Estimates from a network trained on simulations for materials that may not exist:

ML-r2SCAN run on La4CoSn2 in I-42d, no. 122 finished: reflectance (dip in reflectance) = 45.6 %
ML-r2SCAN run on ZnSc4N2S in P-6m2, no. 187 finished: reflectance (dip in reflectance) = 26.9 %